Surrogate-model predictions

Mobile interstitial Sb in the +1 charge state in GaP in F-43m (zinc-blende) was studied in estimated r2SCAN, where its migration enthalpy equals 0.89 eV.

Within ML-estimated HSE06, C on O's site next to Na on Zn's site in wurtzite ZnO in P63mc is found to have a binding energy for all-neutral constituents of 1.64 eV.

Within ML-predicted HSE06, the Li_Ti substitutional defect and Fe at a site normally held by Ti on neighbouring sites in rutile TiO2 (remark: shallow levels aren't counted) is found to have a transition level above valence band (-1/-2) of 0.88 eV.

Co migration by the interstitial mechanism in BN in F-43m (zinc-blende, charge +2) was studied in ML-predicted HSE06, where its activation energy for migration equals 1.63 eV.

Within ML-estimated HSE06, the K_Zr-Y_Zr pair in HfZrO4 in Pc (an ordered alloy) is found to have a charge-conserving binding energy for K_Zr(-3) + Y_Zr(-1) → K_Zr–Y_Zr(-4) of -0.41 eV.

Within ML-HSE06, W_C bound to a nearest-neighbour C vacancy in charge state -1 in SiC (4H) is found to have a migration barrier of 4.04 eV.

Within estimated HSE06, the Hf-on-In substitution directly beside a single Ti atom replacing In in zinc-blende InP in F-43m is found to have a binding energy evaluated at the conduction band's bottom of 0.01 eV.

Al on Si's site next to I on N's site in β-Si3N4 was studied in ML-estimated HSE06, where its binding energy evaluated at the conduction band's bottom equals -0.41 eV.

A complex of B on the Si site and substitutional Re on the Si sublattice in zircon-type HfSiO4 was studied in ML-predicted HSE06 (remark: shallow levels aren't counted), where its transition level for 0/-1 relative to the VBM equals 4.64 eV.

Within ML-HSE06, Ca on Ga's site next to interstitial Co in β-Ga2O3 in C2/m is found to have a charge-conserving binding energy for Ca_Ga(-1) + Co_i(+2) → Ca_Ga–Co_i(+1) of 0.99 eV.

Within surrogate HSE06, the Li_Al-N_O complex in α-Al2O3 (remark: shallow levels aren't counted) is found to have a transition level above valence band (-2/-3) of 4.47 eV.

Within ML-HSE06, Hf in place of one Y atom beside a Be atom occupying an Y site in bixbyite Y2O3 (remark: shallow levels aren't counted) is found to have a transition level above valence band (0/-1) of 5.24 eV.

The nearest-neighbour configuration of F on the O sublattice and Cr at an interstitial site in monoclinic ZrO2 was studied in surrogate HSE06, where its complex binding energy, F_O(+1) + Cr_i(+2) → F_O–Cr_i(+3) equals -0.37 eV.

Ti in place of one Hf atom beside Ta replacing a Hf atom in baddeleyite-type HfO2 was studied in ML-HSE06 (remark: shallow levels aren't counted), where its ε(-2/-3) above the valence band maximum equals 5.63 eV.

A complex of substitutional C on the N sublattice and Ta on the Si site in orthorhombic Si2N2O was studied in ML-predicted HSE06, where its binding energy (positive if they attract) (C_N(-1) + Ta_Si(-1) → C_N–Ta_Si(-2)) equals -0.64 eV.

Interstitial Pt diffusion in SnO in P4/nmm (tetragonal, charge +2) was studied in ML-estimated HSE06, where its energy barrier for diffusion (excluding formation) equals 1.03 eV.

Hafnium on the tin site paired with a silicon atom occupying a tin site in rutile SnO2 was studied in estimated HSE06, where its binding energy associated with Hf_Sn(0) + Si_Sn(0) → Hf_Sn–Si_Sn(0) equals 0.16 eV.

A missing boron atom paired with an extra, interstitial nitrogen atom in cubic BAs in F-43m was studied in ML-predicted HSE06 (remark: shallow levels aren't counted), where its E(0/-1) − E_VBM equals 0.83 eV.

Within ML-predicted HSE06, Ge migration by the interstitial mechanism in LiTaO3 in R3c (rhombohedral, charge +2) is found to have a rate-limiting migration barrier of 1.57 eV.

Within ML-estimated HSE06, the Cd_Zn-Sc_Zn pair in zinc-blende ZnTe (remark: shallow levels aren't counted) is found to have a ε(+1/-1) referenced to the valence band edge of 2.01 eV.

Within estimated HSE06, vanadium at an interstitial site next to a Si-on-O antisite in zircon (ZrSiO4) is found to have an Eb for EF at the VBM (> 0 is attractive) of -4.06 eV.

Within ML-HSE06, a nearest-neighbor pair of substitutional Y on the Ga sublattice and an In_Ga substitution in zinc-blende GaAs is found to have a neutral-state association energy of -0.03 eV.

Within ML-HSE06, the N_O-Te_O pair in rutile GeO2 in P42/mnm is found to have a binding energy (attraction positive) for N_O(0) + Te_O(+4) → N_O–Te_O(+4) of 1.68 eV.

Te occupying one O site and Ga on the Si sublattice side by side in α-quartz SiO2 was studied in ML-HSE06 (remark: shallow levels aren't counted), where its ε(+3/+1) above the valence band maximum equals 1.01 eV.